Output of a DFT surrogate for materials that may not exist

We ran ML-r2SCAN on cubic Ni4Ta6O19 [I23] and found that its max. longitudinal piezo coefficient d is 11.8 pC/N.

When orthorhombic Nb6MgSc [Amm2] is calculated with ML-r2SCAN, the real part of the dielectric function at 633 nm is -7.9.

We ran ML-r2SCAN on MgNi6In5 [Immm] and found that its ε2 at 1 eV excluding the intraband (Drude) term is 4.87.

We ran ML-r²SCAN+rVV10 on orthorhombic SrBaZnSbAs [Cmc2_1] (300 K) and found that its lattice component of thermal diffusivity is 1.28 mm²/s.

We ran ML-r²SCAN+rVV10 on tetragonal Ta17Cu7Mo3S44 [P4/mbm] and found that its Young's modulus is 97 GPa.

We ran ML-r²SCAN+rVV10 shifted to the HSE06 gap on orthorhombic Ac2Se2S [Pnma] and found that its refractive index n in the crystallographic c direction at λ = 589 nm is 2.70.

When orthorhombic Y3AgGa10 [Pmmm] is calculated with ML-r2SCAN, the vl is 4.68 km s⁻¹.

We ran ML-r²SCAN+rVV10 on tetragonal InPS4(100) grown on cubic TiC(100) and found that its minimum interfacial distance is 2.35 Å.

When Y3MgZr16Cu20 [P4/mmm] is calculated with ML-r2SCAN, the absorptance averaged over the solar spectrum in the opaque limit is 41.3 %.

When orthorhombic Cs3PbBi2 [Ibam] is calculated with ML-r²SCAN+rVV10, the average volume per atom is 49.2 Å^3/atom.

When Zr3Ir2PdZn2Al [Amm2] is calculated with ML-r2SCAN, the B/G is 3.42.

When triclinic BaMnPbF6 [P-1] is calculated with ML-r2SCAN, the below-gap reflectance is 0.0623.

We ran ML-r²SCAN+U on K2NiF6 [Fm-3m] and found that its wavenumber of the most intense infrared band is 644 1/cm.

When orthorhombic MnAu2Sn3 [Imma] is calculated with ML-r2SCAN, the Poisson's ratio ν is 0.350.

When monoclinic Te3Se [C2/m] is calculated with ML-HSE06, the average volume per atom is 30.0 Å^3/atom.

We ran ML-r2SCAN on tetragonal PrCu4Ga8 [I4/mmm] and found that its widest phononic band gap is 0 1/cm.

We ran ML-r2SCAN on MgCaPdF6 [P-31c] (at 300 K) and found that its median relaxation time of heat-carrying phonons is 10.5 ps.

When cubic Cs2RbBiTe3 [P2_13] is calculated with ML-r²SCAN+rVV10 shifted to the HSE06 gap, the optical constant n at 589 nm is 2.69.

We ran ML-r²SCAN with HSE06 band edges on interstitial H in CaSnO3 [Pnma] (in the growth that favours it most) (remark: further charges may be stable) and found that its formation energy E_f of the defect with charge +1 for a Fermi level at the top of the valence band is -1.90 eV.

When orthorhombic NaLiPbCl4 [Imma] is calculated with ML-r²SCAN+rVV10, the mh* (∥ c) is 2.10 mₑ.

We ran ML-r²SCAN+rVV10 shifted to the HSE06 gap on trigonal RbKPuCl6 [P-31c] and found that its direct contribution to the absorption coefficient at 589 nm is 0.0 per μm.

We ran ML-r2SCAN on tetragonal Ca2MnZn3Ge4 [P-4m2] and found that its ε2 at 1.25 eV excluding the intraband (Drude) term is 14.3.

When monoclinic Zn3Cd2Ga8O17 [C2] is calculated with ML-r²SCAN shifted to the HSE06 gap, the birefringence value (Δn) at λ = 589 nm is 0.0081.

We ran ML-r2SCAN on cubic Hf2RuRh [Fm-3m] and found that its absorptance averaged over the solar spectrum in the opaque limit is 44.1 %.